Surrogate-model predictions

{"formula": "tetragonal Mo2N(101) deposited on cubic Ca(100)", "xc": "ML-predicted r2SCAN+rVV10", "work of separation [J/m^2]": 2.64}
{"formula": "hexagonal CuAlO2(10-10) deposited on TiO2(100) [P42/mnm]", "xc": "ML-predicted r2SCAN+rVV10", "work of separation [J/m^2]": 1.44}
{"formula": "Na(110)/Mo2C(111) (ζ-Fe2N type) interface", "xc": "ML-predicted r2SCAN+rVV10", "remark": "this method has passed no lab check, and failed one on pairs that react", "work of separation [J/m^2]": 1.43}
{"formula": "hexagonal NiSb(10-11) deposited on cubic TiRu(100)", "xc": "ML-predicted r2SCAN+rVV10", "work of separation [J/m^2]": 4.05}
{"formula": "hexagonal BN(0001) deposited on rhombohedral ZnGeO3(0001)", "xc": "ML-predicted r2SCAN+rVV10", "work of separation [J/m^2]": 0.53}
{"formula": "rhombohedral KLaO2(0001) deposited on orthorhombic Ba3P4(010)", "xc": "ML-predicted r2SCAN+rVV10", "work of separation [J/m^2]": 0.55}
{"formula": "P-31c Ti6O(0001) on Pnma Nb2C(100)", "xc": "ML-predicted r2SCAN+rVV10", "work of separation [J/m^2]": 4.54}
{"formula": "trigonal Ti3O(10-11) deposited on cubic Li(110)", "xc": "ML-predicted r2SCAN+rVV10", "work of separation [J/m^2]": 1.73}
{"formula": "orthorhombic LaRh(010) deposited on tetragonal ZrO2(100)", "xc": "ML-predicted r2SCAN+rVV10", "remark": "this method failed a lab check: work of separation", "work of separation [J/m^2]": 1.38}
{"formula": "I4/mcm Co2B(101) on Fm-3m Ag(100)", "xc": "ML-predicted r2SCAN+rVV10", "work of separation [J/m^2]": 2.64}
{"formula": "orthorhombic Ti6Ge5(110) deposited on orthorhombic HfGe2(001)", "xc": "ML-predicted r2SCAN+rVV10", "work of separation [J/m^2]": 2.56}
{"formula": "Pm-3m MgAg(100) on I4/mmm Pt2Si(100)", "xc": "ML-predicted r2SCAN+rVV10", "work of separation [J/m^2]": 2.79}
{"formula": "orthorhombic BaAg2(011) deposited on orthorhombic CaTi2O4(021)", "xc": "ML-predicted r2SCAN+rVV10", "work of separation [J/m^2]": 1.78}
{"formula": "tetragonal W2B(101) deposited on tetragonal AgInSe2(110)", "xc": "ML-predicted r2SCAN+rVV10", "remark": "this method failed a lab check: work of separation", "work of separation [J/m^2]": 2.39}
{"formula": "P4/mmm TiAl(101) on Cmcm Ta3N5(001)", "xc": "ML-predicted r2SCAN+rVV10", "remark": "this method failed a lab check: work of separation", "work of separation [J/m^2]": 3.12}
{"formula": "cubic Nb(100) deposited on cubic InP(110)", "xc": "ML-predicted r2SCAN+rVV10", "remark": "this method failed a lab check: work of separation", "work of separation [J/m^2]": 3.4}
{"formula": "I41/amd WB(112) on Im-3m Ir3Ge7(100)", "xc": "ML-predicted r2SCAN+rVV10", "work of separation [J/m^2]": 2.7}
{"formula": "Pm-3m CoAl(111) on I4/mmm Th2N2Te(101)", "xc": "ML-predicted r2SCAN+rVV10", "remark": "this method failed a lab check: work of separation", "work of separation [J/m^2]": 2.08}
{"formula": "cubic InTe(100) deposited on cubic TbMg(100)", "xc": "ML-predicted r2SCAN+rVV10", "work of separation [J/m^2]": 2.21}
{"formula": "orthorhombic PtGe(011) deposited on cubic Ta(110)", "xc": "ML-predicted r2SCAN+rVV10", "work of separation [J/m^2]": 3.68}
{"formula": "trigonal PtSe2(0001) deposited on cubic ZrRu(110)", "xc": "ML-predicted r2SCAN+rVV10", "work of separation [J/m^2]": 2.25}
{"formula": "tetragonal Pt2Si(101) deposited on tetragonal YB4(100)", "xc": "ML-predicted r2SCAN+rVV10", "work of separation [J/m^2]": 2.92}
{"formula": "R-3 ZnPdF6(0001) on P3221 SiO2(10-10)", "xc": "ML-predicted r2SCAN+rVV10", "work of separation [J/m^2]": 1.36}
{"formula": "cubic Li(111) deposited on orthorhombic NiB(110)", "xc": "ML-predicted r2SCAN+rVV10", "work of separation [J/m^2]": 2.98}